These calculated values have been blurred a little, so none is exact

α-quartz silica, defect pair of a Na interstitial defect and substitutional N on the O site (Na_i–N_O) by approximate HSE -> pairing energy (E_F = E_v + E_g/2, positive means attraction) 1.07 eV
IGZO (InGaZnO4) (P2/m), defect pair of a F interstitial defect and substitutional F on the O site (F_i–F_O), modeled as an ordered alloy by approximate HSE (remark: F_i can rearrange into a lower defect) -> pairing energy (n-type limit, E_F = E_c, positive means attraction) 1.07 eV
silicon (Si), substitutional In impurity (InSi) by approximate HSE -> transition level ε(0/-1) measured from the VBM 0.28 eV
gallium arsenide (GaAs), defect pair of a H interstitial defect and substitutional In on the Ga site (H_i–In_Ga) by approximate HSE -> pairing energy (In_Ga⁰ + H_i⁺¹ → (In_Ga-H_i)⁺¹, positive means attraction) -0.34 eV
o-hafnium oxide (Pca2_1), defect pair of substitutional Zr on the Hf site and substitutional Ti on the Hf site (ZrHf–TiHf) by approximate HSE -> transition level ε(+1/0) measured down from the CBM 5.68 eV
beta-silicon nitride, defect pair of a missing Si atom and substitutional Ti on the Si site (VSi–TiSi) by approximate HSE (remark: Ti_Si–v_Si(0) can rearrange into a lower defect; the host may rearrange around Ti_Si–v_Si(0); Ti_Si–v_Si can rearrange into a lower defect; v_Si can rearrange into a lower defect) -> pairing energy (neutral pair from neutral constituents, positive means attraction) 0.31 eV
4H-silicon carbide (P6_3mc), defect pair of a F interstitial defect and a C interstitial (F_i–C_i) by approximate HSE (remark: the host may rearrange around C_i–F_i(+3)) -> pairing energy (C_i⁺² + F_i⁺¹ → (C_i-F_i)⁺³, positive means attraction) 1.67 eV
h-boron nitride, defect pair of substitutional Si on the B site and substitutional Be on the B site (SiB–BeB) by approximate HSE -> pairing energy (p-type limit, E_F = E_v, positive means attraction) 0.58 eV
cubic yttrium oxide, defect pair of substitutional Si on the Y site and substitutional F on the O site (SiY–FO) by approximate HSE -> pairing energy (F_O⁻¹ + Si_Y⁻¹ → (F_O-Si_Y)⁻², positive means attraction) 0.68 eV
aluminum nitride (AlN), defect pair of a H interstitial defect and substitutional Sc on the Al site (H_i–Sc_Al) by approximate HSE -> pairing energy (n-type limit, E_F = E_c, positive means attraction) 0.49 eV
beta-gallium oxide, defect pair of a missing Ga atom and substitutional Mg on the Ga site (VGa–MgGa) by approximate HSE (remark: Mg_Ga–v_Ga can rearrange into a lower defect; v_Ga can rearrange into a lower defect) -> pairing energy (Mg_Ga⁻¹ + v_Ga⁻¹ → (Mg_Ga-v_Ga)⁻², positive means attraction) -0.44 eV
zircon-type hafnium silicate, defect pair of a H interstitial defect and substitutional P on the Si site (H_i–P_Si) by approximate HSE -> pairing energy (P_Si⁺¹ + H_i⁻¹ → (P_Si-H_i)⁰, positive means attraction) 0.42 eV
zinc telluride (ZnTe), defect pair of a H interstitial defect and substitutional N on the Te site (H_i–N_Te) by approximate HSE (remark: the host may rearrange around N_Te–H_i(-2)) -> transition level ε(0/-2) measured from the VBM 1.92 eV
cubic indium oxide, defect pair of substitutional Zn on the In site and substitutional Mg on the In site (ZnIn–MgIn) by approximate HSE -> transition level ε(0/-2) measured down from the CBM 0.65 eV
hexagonal germanium dioxide, defect pair of a missing Ge atom and substitutional F on the O site (VGe–FO) by approximate HSE (remark: F_O–v_Ge can rearrange into a lower defect; v_Ge can rearrange into a lower defect) -> pairing energy (F_O⁺¹ + v_Ge⁻² → (F_O-v_Ge)⁻¹, positive means attraction) 3.64 eV
ordered Si0.5Ge0.5 (F-43m), interstitial B (B_i) diffusion, ordered zinc-blende, q = +1 by approximate r²SCAN -> ΔE_m for 3D migration 0.62 eV
ordered Hf0.5Zr0.5O2 (Pc), defect pair of a missing Zr atom and substitutional Ta on the Hf site (VZr–TaHf), modeled as an ordered alloy by approximate HSE (remark: some electrons of Ta_Hf–v_Zr(-7) may be the host's own; Ta_Hf–v_Zr(-7) may not be converged; Ta_Hf–v_Zr can rearrange into a lower defect) -> transition level ε(-4/-7) measured from the VBM 6.05 eV
gallium nitride (GaN), Be–vacancy pair moving on the Ga sublattice, q = -4 by approximate r²SCAN (remark: The guest and the vacancy have formal charges of one sign, so they may repel, and be kept together only by the definition) -> migration energy for two-dimensional diffusion in the (0 0 1) plane 1.7 eV
monoclinic zirconia, defect pair of substitutional N on the O site and substitutional La on the Zr site (NO–LaZr) by approximate HSE (remark: the host may rearrange around La_Zr–N_O(+5); La_Zr–N_O(+5) may not be converged; the host may rearrange around La_Zr–N_O(+4)) -> transition level ε(+5/+4) measured down from the CBM 4.4 eV
C (Fd-3m), B on C's site next to interstitial C by approximate HSE -> transition level ε(0/-1) measured from the VBM 2.51 eV
ZnS (F-43m), Ni migration by the vacancy mechanism, zinc-blende, on Zn's site, paired with a vacancy of Zn, charge -2, unpaired electrons: 2 by approximate HSE -> ΔE_m for 3D migration 0.59 eV
α-alumina, defect pair of substitutional Zr on the Al site and substitutional Ti on the Al site (ZrAl–TiAl) by approximate HSE -> transition level ε(0/-1) measured from the VBM 6.05 eV
aluminum arsenide (AlAs), interstitial O (O_i) diffusion, q = 0 by approximate r²SCAN (remark: The program warned of excitonic_instability at the lowest form or on the highest hop, so an electronic state may not be the lowest) -> ΔE_m for 3D migration 0.9 eV
strontium titanate (SrTiO3) (I4/mcm), interstitial La (La_i) diffusion, tetragonal, q = +3 by approximate r²SCAN (remark: In r2SCAN a form with the displaced host atom further from the guest, or the host further rearranged, lies up to 0.8 eV below the lowest compact form) -> ΔE_m for 3D migration 1.46 eV